# Values estimated by a neural network for real and hypothetical materials (not calculations)

Task: estimate the ML-r²SCAN result for CaMgZn₄Se₆ in No. 25.
Answer: lattice vibrational free energy at 50 K 28 meV per atom

Q: What does ML-r²SCAN give for Hg₂Mo₂O₇ in No. 2?
A: The lattice vibrational free energy at 50 K is 63 meV per atom.

Q: What does ML-r2SCAN+U give for NbPO₄ in No. 63?
A: The lattice vibrational free energy at 50 K is 91 meV per atom.

Task: estimate the ML-r²SCAN result for Ag₂HfTeO₆ in No. 148.
Answer: lattice vibrational free energy at 50 K 58 meV per atom